Estimates for ideal, clean interfaces

Within estimated r2SCAN+rVV10, TiO(001) [C2/m]/ZnO(11-20) [P63mc] (remark: this method failed a lab check: work of separation) is found to have a separation work of 2.37 J/m2. Rb2PtC2(10-10) [P-3m1]/HfO2(100) [P42/nmc] was studied in estimated r2SCAN+rVV10, where its separation work equals 0.54 J/m2. Ag2MoO4(110) [Fd-3m]/RbNdS2(10-14) [R-3m] was studied in estimated r2SCAN+rVV10, where its separation work equals 1.01 J/m2. Within estimated r2SCAN+rVV10, TiSe(10-10) [P63/mmc]/V2AlC(0001) [P63/mmc] is found to have a separation work of 3 J/m2. Mo2B(101) [I4/mcm]/NbTe2(10-1) [C2/m] was studied in estimated r2SCAN+rVV10, where its separation work equals 1.92 J/m2. TmAu(111) [Pm-3m]/W(111) [Im-3m] was studied in estimated r2SCAN+rVV10, where its separation work equals 3.39 J/m2. YH2(111) [Fm-3m]/TaSi2(0001) [P6422] was studied in estimated r2SCAN+rVV10, where its separation work equals 2.47 J/m2. Within estimated r2SCAN+rVV10, LaAlO3(10-14) [R-3c]/NbRuSb(110) [F-43m] is found to have a separation work of 1.44 J/m2. Within estimated r2SCAN+rVV10, TaB(010) [Cmcm]/BaTiO3(11-20) [R3m] (remark: this method failed a lab check: work of separation) is found to have a separation work of 2.68 J/m2. Pnma Sn2S3(101) on R-3m Sr2NBr(10-14) was studied in estimated r2SCAN+rVV10, where its separation work equals 0.5 J/m2. CuAlSe2(101) [I-42d]/BaTiO3(11-20) [R3m] was studied in estimated r2SCAN+rVV10, where its separation work equals 1.23 J/m2. As(0001) [R-3m]/KI(110) [Fm-3m] was studied in estimated r2SCAN+rVV10 (remark: this method failed a lab check: work of separation), where its separation work equals 0.22 J/m2. Within estimated r2SCAN+rVV10, Ca3SnO(100) [Pm-3m]/RbBr(100) [Fm-3m] is found to have a separation work of 0.38 J/m2. Within estimated r2SCAN+rVV10, R-3m PtTe(0001) on P42/mnm SnO2(100) (remark: this method failed a lab check: work of separation) is found to have a separation work of 0.37 J/m2. Within estimated r2SCAN+rVV10, I41/a CaWO4(112) on R-3m RbHoO2(10-14) is found to have a separation work of 0.87 J/m2. KNdS2(10-14) [R-3m]/Na2Te(110) [Fm-3m] was studied in estimated r2SCAN+rVV10, where its separation work equals 0.4 J/m2. Ge(100) [Fd-3m]/SrBi2Ta2O9(100) [Cmc21] was studied in estimated r2SCAN+rVV10, where its separation work equals 1.3 J/m2. NiSi(011) [Pnma]/PdSi(111) [Pnma] was studied in estimated r2SCAN+rVV10, where its separation work equals 2.45 J/m2. Within estimated r2SCAN+rVV10, Al(001) on Nb2C(01−12) (anti-CdI2 structure) (remark: this method has passed no lab check, and failed one on pairs that react) is found to have an ideal work of separation (W_sep) of 3.15 J/m2. Ta5Si3(110) [I4/mcm]/TeO2(110) [P41212] was studied in estimated r2SCAN+rVV10 (remark: this method failed a lab check: work of separation), where its separation work equals 3.57 J/m2. Within estimated r2SCAN+rVV10, Ni3S2(10-11) [R32]/SrGa4(112) [I4/mmm] is found to have a separation work of 1.37 J/m2. Within estimated r2SCAN+rVV10, PdCoO2(01-12) [R-3m]/RbCl(110) [Fm-3m] (remark: this method failed a lab check: work of separation) is found to have a separation work of 0.46 J/m2. Within estimated r2SCAN+rVV10, TiSi(110) [Pnma]/TaAs(001) [I41md] is found to have a separation work of 3.85 J/m2. Within estimated r2SCAN+rVV10, ScNiSb(100) [F-43m]/MgO(100) [Fm-3m] is found to have a separation work of 0.89 J/m2. Within estimated r2SCAN+rVV10, WSi2(001) [I4/mmm]/YCo5(0001) [P6/mmm] is found to have a separation work of 4.57 J/m2. Within estimated r2SCAN+rVV10, NbC(100) [Fm-3m]/Ba2PbO4(110) [I4/mmm] (remark: this method failed a lab check: work of separation) is found to have a separation work of 2.3 J/m2. Cmcm BaPd(010) on Fd-3m LiGa(111) was studied in estimated r2SCAN+rVV10, where its separation work equals 0.89 J/m2. the Zr(0001)/VB(111) (CrB type) interface was studied in estimated r2SCAN+rVV10 (remark: this method has passed no lab check, and failed one on pairs that react), where its ideal work of separation (W_sep) equals 4.49 J/m2. Within estimated r2SCAN+rVV10, AgIn5Se8(001) [P-42m]/CoO(100) [Fm-3m] is found to have a separation work of 0.77 J/m2. Within estimated r2SCAN+rVV10, KPrTe2(0001) [R-3m]/LaOF(101) [P4/nmm] is found to have a separation work of 0.31 J/m2. Within estimated r2SCAN+rVV10, NbP(101) [I41md]/NaRhO2(10-14) [R-3m] (remark: this method failed a lab check: work of separation) is found to have a separation work of 2.04 J/m2. TiAl(110) [P4/mmm]/CuAl(001) [C2/m] was studied in estimated r2SCAN+rVV10, where its separation work equals 3.51 J/m2.